Surrogate-model predictions

Task: estimate the ML-predicted r²SCAN+rVV10 result for the P42/mnm ZnF2(100)/Fm-3m Li2S(110) interface.
Answer: work of separation 1.26 J/m^2

Task: estimate the ML-predicted r²SCAN+rVV10 result for the I-42m Cu2HgSiTe4(110)/R-3c GaF3(10-14) interface.
Answer: work of separation 0.47 J/m^2